Formula	Space group	System	Method	Remark	Result
tetragonal Zr$_{3}$Fe$_{2}$Ag	P4/mmm, No. 123	-	ML-r2SCAN	-	formation enthalpy 0.0 eV atom⁻¹
tetragonal Ga$_{15}$AsTe$_{8}$S$_{32}$	I-4, No. 82	(1 0 0) slab	ML-r2SCAN	-	E$_{surf}$ 0.3 J/m2
orthorhombic Lu$_{3}$Ti$_{2}$Cu$_{3}$O$_{12}$	Pccn, No. 56	-	ML-HSE06	-	formation enthalpy -2.5 eV atom⁻¹
tetragonal ordered Ba$_{0.8}$Sr$_{0.2}$O	I4/m, No. 87	$\mathrm{H_{i}}$ center, optimal growth conditions for forming the defect	ML-r2SCAN with HSE06 band edges	further charges may be stable	defect formation energy E^f for a mid-gap Fermi level 0.4 eV
amorphous Al$_{77}$B$_{6}$C$_{9}$O$_{8}$ (at.%, density 2.235 g/cm³)	-	-	ML-r2SCAN+rVV10	a learned potential made the glass	E-modulus 114 GPa
orthorhombic potassium arsenite	Pbcm, No. 57	(1 0 0) slab	ML-r2SCAN+rVV10	-	ionization energy 5.5 eV
tetragonal HfAlBO$_{5}$	P-42m, No. 111	-	ML-HSE06	-	high-frequency dielectric constant 3.5
RbPt2S3	R-3m	O on S's site	ML-HSE06	further charges may be stable	(0/+1) level relative to the valence band maximum 0.1 eV